compound & space group & system & method & remark & result \\
\hline
LiTa3O8 & P21/c & (110) surface & an ML model of the study of adsorption in HSE06+D4 (starting from r²SCAN's structures) & - & adsorption energy of S by HSE06+D4 0.90 eV \\
amorphous SiO$_{2}$/HfO$_{2}$ interface modified by an oxide layer of 75 at.% V and 25 at.% Li on a cation basis & - & - & ML-DFT-r2SCAN & a learned potential made the glass; this method failed a lab check; the HfO2 is largely crystalline & threshold shift -0.522 V \\
Cd1 S3 Sb2 Te2 Zn1 & P$\bar{1}$, no. 2 & Cd/Zn site exchange, charge: 0 & ML-r²SCAN+rVV10 & - & energy to exchange two nearby atoms 0.05 eV \\
O4 Pd1 Sc2 & Immm, no. 71 & - & ML-DFT-r2SCAN & - & electronic permittivity 5.76 \\
amorphous Al78Sm14Si8 oxide & - & - & an ML model of a learned potential & - & density 3.48 g/cm³ \\
non-crystalline Ti$_{0.66}$Al$_{0.17}$Si$_{0.17}$O$_{1.92}$ & - & - & ML-DFT-r2SCAN & a learned potential made the glass & formation energy -2.92 eV/atom \\
β-AlGaO$_{3}$/β-Sc$_{2}$O$_{3}$, pseudomorphic on β-Al$_{0.5}$In$_{0.5}$GaO$_{3}$(010) & - & - & an ML model of a dielectric-dependent hybrid+SOC & this method failed a lab check & electron barrier from the first layer into the second 0.30 eV \\
CuH$_{18}$C$_{5}$N$_{13}$F & P2$_{1}$/c, no. 14 & - & ML-r²SCAN+rVV10 & - & hole mass 15.0 m_e \\
F12 Fr2 O6 Re1 V3 & Pmn2$_{1}$, no. 31 & - & ML-r²SCAN+rVV10 & - & predicted band gap 2.92 eV \\
HfNb/ZrO$_{2}$ gate stack, interfacial oxygen 4.5 nm⁻² & - & - & ML-DFT-r2SCAN & a learned potential made the glass; this method failed a lab check & effective work function 3.64 eV \\
Zn$_{0.6875}$Cd$_{0.3125}$S$_{0.3125}$Se$_{0.6875}$/AlAs$_{1-x}$Sb$_{x}$ (x = 0.8125), pseudomorphic on GaAs(001) & - & - & ML-HSE06+SOC & this method failed a lab check & hole barrier from the first layer into the second -1.63 eV \\
MnCl$_{2}$Te$_{4}$ homobilayer & - & - & ML-r²SCAN+rVV10 & this method failed a lab check & work of separation 0.315 J/m² \\